Machine-learning estimates, not calculations

compound & space group & system & theory & remark & result \\
\hline
alpha-Al2O3 & - & P_Al-K_i & surrogate HSE06 & shallow levels aren't counted & (-1/-3) CTL above the VBM 6.83 eV \\
diamond cubic Si & Fd-3m & Se on Si's site next to interstitial Cr & surrogate HSE06 & shallow levels aren't counted & (+2/+1) CTL above the VBM 0.23 eV \\